Machine-learning estimates, not calculations

{"formula": "α-Al2O3", "case": "rhenium at the aluminum position neighboring interstitial fluorine", "xc": "estimated HSE06", "remark": "shallow levels aren't counted", "transition level above valence band (-1/-2) [eV]": 6.97}
{"formula": "baddeleyite-type HfO2", "case": "oxygen vacancy neighboring interstitial lithium", "xc": "estimated HSE06", "remark": "shallow levels aren't counted", "transition level above valence band (+1/0) [eV]": 4.76}
{"formula": "rocksalt MgO", "case": "magnesium vacancy neighboring interstitial beryllium", "xc": "ML-estimated HSE06", "binding energy (positive if they attract) (v_Mg(-2) + Be_i(+2) → v_Mg–Be_i(0)) [eV]": 3.72}
{"formula": "beta-SiC", "case": "boron at the carbon position neighboring fluorine at the silicon position", "xc": "ML-HSE06", "binding energy (positive if they attract) (B_C(0) + F_Si(+1) → B_C–F_Si(+1)) [eV]": 2.93}
{"formula": "C", "sg": "Fd-3m, No. 227", "case": "carbon-vacancy-assisted migration of carbon-site tellurium, diamond-cubic, -1 charge state", "xc": "ML-r2SCAN", "migration barrier [eV]": 10.22}
{"formula": "HfSiO4", "sg": "I41/amd", "case": "Be on Hf's site next to Lu on Hf's site", "xc": "surrogate HSE06", "binding energy (positive if they attract) (Be_Hf(0) + Lu_Hf(-1) → Be_Hf–Lu_Hf(-1)) [eV]": 0.55}
{"formula": "β-Ga2O3", "sg": "C2/m, No. 12", "case": "interstitial hydrogen neighboring interstitial lithium", "xc": "ML-estimated HSE06", "binding energy (positive if they attract) (H_i(+1) + Li_i(+1) + 2 e⁻ → H_i–Li_i(0)) [eV]": 0.03}
{"formula": "fluorite CeO2", "case": "yttrium at the cerium position neighboring an oxygen vacancy", "xc": "estimated HSE06", "binding energy (positive if they attract) (Y_Ce(-1) + v_O(+1) → Y_Ce–v_O(0)) [eV]": 0.5}
{"formula": "rutile GeO2", "sg": "P4_2/mnm, No. 136", "case": "barium at the germanium position neighboring silicon at the germanium position", "xc": "ML-estimated HSE06", "binding energy (positive if they attract) (Ba_Ge(-2) + Si_Ge(0) → Ba_Ge–Si_Ge(-2)) [eV]": 0.31}
{"formula": "zincblende GaAs", "case": "fluorine at the arsenic position neighboring phosphorus at the arsenic position", "xc": "ML-estimated HSE06", "binding energy (positive if they attract) (Fermi level at mid-gap) [eV]": 0.18}
{"formula": "diamond cubic Si", "sg": "Fd-3m", "case": "Au on Si's site next to Sc on Si's site", "xc": "ML-predicted HSE06", "binding energy (positive if they attract) (Au_Si(0) + Sc_Si(0) → Au_Si–Sc_Si(0)) [eV]": 1.75}
{"formula": "α-quartz SiO2", "case": "boron at the silicon position neighboring rhenium at the silicon position", "xc": "estimated HSE06", "remark": "shallow levels aren't counted", "transition level above valence band (+2/+1) [eV]": 1.52}
{"formula": "zincblende ZnTe", "case": "yttrium at the zinc position neighboring interstitial hydrogen", "xc": "ML-estimated HSE06", "binding energy (positive if they attract) (Y_Zn(+1) + H_i(-1) → Y_Zn–H_i(0)) [eV]": 0.73}
{"formula": "zincblende BN", "case": "arsenic at the nitrogen position neighboring magnesium at the boron position", "xc": "ML-estimated HSE06", "binding energy (positive if they attract) (between neutral defects) [eV]": 1.19}
{"formula": "β-Si3N4", "case": "zinc at the silicon position neighboring a nitrogen vacancy", "xc": "ML-HSE06", "binding energy (positive if they attract) (Zn_Si(-2) + v_N(+1) → Zn_Si–v_N(-1)) [eV]": 3.12}
{"formula": "wurtzite GaN", "sg": "P63mc", "case": "In on Ga's site next to a vacancy of Ga", "xc": "estimated HSE06", "binding energy (positive if they attract) (In_Ga(0) + v_Ga(-2) → In_Ga–v_Ga(-2)) [eV]": 0.12}